Predictions of a model fitted to DFT:

* Rb6CaBr8 (R-3): ML-r2SCAN+rVV10 hole effective mass in the ab plane 12.3 m0
* SiNi4Ir2S12 (R3): ML-r2SCAN+rVV10 maximum on-site magnetic moment 1.11 μ_B